# ML estimates for known or invented materials

[ML-r2SCAN] RhAg4Cl (space group C2/m, no. 12): ρλ product along the best axis = 18 ×10⁻¹⁶ Ω m²
[ML-r2SCAN] DyCuW (space group P-62m, no. 189): ρλ product along the best axis = 13 ×10⁻¹⁶ Ω m²
[ML-r2SCAN+rVV10] CsTh3N4 (space group R-3m): ρλ product along the best axis = 23 ×10⁻¹⁶ Ω m²
[ML-r2SCAN] La2Rh3Ga9 (space group Cmcm, no. 63): ρλ product along the best axis = 19 ×10⁻¹⁶ Ω m²